formula & theory & remark & electron barrier from the first layer into the second [eV] \\
\hline
ZnSe$_{0.3125}$Te$_{0.6875}$/InP interface, strained to In$_{0.1875}$Al$_{0.8125}$As (001) & ML-HSE06 + spin-orbit coupling & this method failed a lab check & -0.75 \\
In$_{0.4375}$Al$_{0.1875}$Ga$_{0.375}$P/Hg$_{0.0625}$Zn$_{0.9375}$S$_{0.625}$Se$_{0.25}$Te$_{0.125}$ interface, strained to GaAs (001) & ML-HSE06 + spin-orbit coupling & this method failed a lab check & -0.26 \\
InP/Ge interface, strained to AlAs$_{0.6875}$P$_{0.3125}$ (001) & ML-HSE06 + spin-orbit coupling & this method failed a lab check & 0.13 \\
GaAs$_{0.125}$Sb$_{0.875}$/Al$_{0.25}$Ga$_{0.75}$Sb interface, strained to InAs (001) & ML-HSE06 + spin-orbit coupling & this method failed a lab check & 0.36 \\
ZnO/Mg0.25Cd0.0625Zn0.6875O on Mg0.3125Zn0.6875O(0001) & ML-HSE06 + spin-orbit coupling & this method failed a lab check & 0.15 \\
InP/Al$_{0.0625}$Ga$_{0.9375}$As interface, strained to Si (001) & ML-HSE06 + spin-orbit coupling & this method failed a lab check & 0.26 \\
In$_{0.0625}$Al$_{0.9375}$As$_{0.6875}$Sb$_{0.3125}$/Ge interface, strained to InP (001) & ML-HSE06 + spin-orbit coupling & this method failed a lab check & -0.54 \\
In$_{0.0625}$Ga$_{0.9375}$As$_{0.1875}$Sb$_{0.8125}$/Al$_{0.0625}$Ga$_{0.9375}$Sb interface, strained to GaSb (001) & ML-HSE06 + spin-orbit coupling & this method failed a lab check & 0.28 \\
GaAs$_{0.875}$Sb$_{0.125}$/In$_{0.5625}$Al$_{0.4375}$As$_{0.6875}$Sb$_{0.3125}$ interface, strained to AlSb (001) & ML-HSE06 + spin-orbit coupling & this method failed a lab check & 0.52 \\
InAs/AlAs$_{0.125}$P$_{0.875}$ interface, strained to InP (001) & ML-HSE06 + spin-orbit coupling & this method failed a lab check & 0.47 \\
Al$_{0.8125}$Ga$_{0.1875}$As/Zn$_{0.75}$Mg$_{0.25}$Se interface, strained to GaAs (110) & ML-HSE06 + spin-orbit coupling & this method failed a lab check & -0.22 \\
Si0.34375Ge0.65625/Si0.78125Ge0.15625Sn0.0625 on Si(001) & ML-HSE06 + spin-orbit coupling & this method failed a lab check & -0.21 \\
In$_{0.0625}$Al$_{0.6875}$Ga$_{0.25}$As$_{0.75}$Sb$_{0.25}$/Ga$_{0.625}$Al$_{0.375}$Sb interface, strained to InP (001) & ML-HSE06 + spin-orbit coupling & this method failed a lab check & 0.08 \\
In$_{0.6875}$Al$_{0.3125}$As$_{0.875}$Sb$_{0.125}$/InAs$_{0.8125}$P$_{0.1875}$ interface, strained to GaSb (110) & ML-HSE06 + spin-orbit coupling & this method failed a lab check & -0.26 \\
GaSb/InAs$_{0.75}$P$_{0.1875}$Sb$_{0.0625}$ interface, strained to InP$_{0.5625}$Sb$_{0.4375}$ (110) & ML-HSE06 + spin-orbit coupling & this method failed a lab check & -0.84 \\
ZnTe/CdTe interface, strained to CdTe (110) & ML-HSE06 + spin-orbit coupling & this method failed a lab check & -0.17 \\